VIrC3 in Cmcm by ML-r²SCAN → enthalpy of formation 0.02 eV atom⁻¹
Zn8(NLi2)8ClF7 in P1 by ML-r²SCAN → ion-clamped dielectric constant 3.60
Sc2TaSbO8 in R3m by ML-r2SCANh (remark: without LO-TO splitting) → top zone-centre optical mode 842 1/cm
MgTeI in C2/m by ML-r2SCAN+rVV10 → static ε_r 9.0
Zn6Sn2TeO12 in P4322, Sn self-interstitial, Δμ at the growth limit of lowest defect ΔH_f by ML-r2SCAN with HSE06 band edges (remark: further charges may be stable) → formation energy with the Fermi level at midgap 2.90 eV
NbPtSi on c-BN(110) by ML-r2SCAN with HSE06 band edges (remark: this method failed a lab check) → electron injection barrier 2.98 eV
CsV3Se2S in P21/m by ML-r²SCAN → enthalpy of formation -1.11 eV atom⁻¹
Al2RhO5 in Pnnm, O vacancy by ML-DD-RSH-CAM (remark: further charges may be stable) → (0/-) level relative to the valence band maximum 2.47 eV
rhombohedral InSe (0001) with a tetragonal TaAs (101) overlayer by ML-r2SCAN+rVV10 with HSE06 band edges (remark: this method failed a lab check) → electron injection barrier 0.22 eV
β-(In0.125Ga0.875)2O3/β-(Al0.75In0.25)2O3, (−201) orientation, at the in-plane lattice constant of β-Al0.25Ga1.75O3 by an ML model of a dielectric-dependent hybrid + SOC (remark: this method failed a lab check) → conduction-band edge of β-Al1.5In0.5O3 above that of β-In0.25Ga1.75O3 1.03 eV
CsHg2AlSe4 in P3121, Al_Cs + Cs_Al antisite pair, charge: 0 by ML-r²SCAN → total energy change on exchanging the positions of two nearby atoms 3.27 eV
SrTeP2 in Pm, Se dopant on a P site by ML-r2SCAN+rVV10 with HSE06 band edges (remark: further charges may be stable) → (+/0) level relative to the valence band maximum 0.33 eV
YCuSe2 in C2/m, Ni dopant on a Cu site by ML-HSE (remark: further charges may be stable) → (+/0) level relative to the valence band maximum 0.40 eV
amorphous 87GeO2-9.6Y2O3-3.4Ta2O5 (mol%) by ML-r²SCAN (remark: a learned potential made the glass) → formation energy per atom -2.39 eV atom⁻¹
amorphous Hf49Te23Al14Zr14 oxide by ML-r2SCAN with HSE06's shift (remark: a learned potential made the glass; this method failed a lab check) → estimated E_g (Tauc) 4.25 eV
TaGe2 in Cmcm, (021) surface by ML-r²SCAN → work function Φ 4.64 eV